Estimated by a model fitted to DFT

ML-HSE06 run on 3C-SiC in F-43m, one Cr atom in an interstitial position immediately neighbouring Al at a site normally held by Si finished: pair binding energy at total charge +1 = 1.43 eV
estimated HSE06 run on monoclinic HfO2 in P21/c, Ba at a Hf site paired with Re at a Hf site finished: binding energy associated with Ba_Hf(-1) + Re_Hf(+3) → Ba_Hf–Re_Hf(+2) = 1 eV
ML-predicted HSE06 run on β-Ga2O3, complex of Ba in place of one Ga atom and W replacing a Ga atom finished: binding energy of the +3 complex = 0.25 eV
ML-predicted HSE06 run on alpha-quartz SiO2 in P3221, C_O-Ca_Si pair finished: complex binding energy for total charge -4 = -2.77 eV
ML-predicted HSE06 run on wurtzite AlN in P63mc, Ge_Al substitution beside Cl substituting for N finished: binding energy at E_F = mid-gap = -1.44 eV
ML-estimated HSE06 run on HfZrO4 in Pc, Si_Hf-Zn_Hf pair, an ordered alloy finished: energy lowering upon pairing, Si_Hf(-2) + Zn_Hf(-2) → Si_Hf–Zn_Hf(-4) = -0.01 eV
surrogate HSE06 run on zinc-blende ZnTe, Cr interstitial adjacent to the Sb-on-Zn substitution finished: binding energy (positive if they attract) (Sb_Zn(+1) + Cr_i(0) → Sb_Zn–Cr_i(+1)) = 0.35 eV
ML-predicted HSE06 hybrid DFT run on diamond cubic Si in Fd-3m, interstitial H next to interstitial vanadium (V, which isn't a vacancy) finished: binding energy (isolated defects minus complex) for EF at the CBM = 1.69 eV
estimated HSE06 run on α-GaN, complex of Mn at a Ga site and a Zn_Ga substitution finished: binding energy (Fermi level at the conduction band's bottom) = -0.48 eV
estimated HSE06 run on bixbyite In2O3, S occupying one O site in the first coordination shell of K at an interstitial site finished: binding energy associated with S_O(0) + K_i(+1) → S_O–K_i(+1) = 0.05 eV
ML-HSE06 run on sphalerite (ZnS), nearest-neighbor pair of an extra, interstitial O atom and Hf replacing a Zn atom finished: charge-neutral pair binding energy = 3.46 eV
surrogate HSE06 run on θ-Al2O3, In on Al's site next to N on O's site finished: association energy for In_Al(0) + N_O(+3) → In_Al–N_O(+3) = -0.12 eV
ML-HSE06 run on gallium monoarsenide, substitutional Al impurity at the Ga site next to the vanadium interstitial finished: binding energy (positive if they attract) (Al_Ga(0) + vanadium_i(+2) → Al_Ga–vanadium_i(+2)) = 0.06 eV
ML-estimated HSE06 run on monoclinic ZrO2, nearest-neighbour configuration of an interstitial Mn atom and substitutional Sb on the Zr site finished: binding energy when E_F lies at the conduction band's bottom = 0.18 eV
ML-HSE06 run on rutile GeO2, Ca_Ge-Ti_Ge complex finished: Fermi-level-dependent binding energy at the conduction band's bottom = 0.15 eV
ML-estimated HSE06 run on zinc-blende InP, one P atom in place of a host In atom with the Cl interstitial as its nearest neighbour finished: pair binding energy at total charge 0 = 1.23 eV
estimated HSE06 run on zinc-blende GaP in F-43m, Zn_Ga substitution beside C replacing a P atom finished: charge-conserving binding energy for C_P(-1) + Zn_Ga(-1) → C_P–Zn_Ga(-2) = -0.52 eV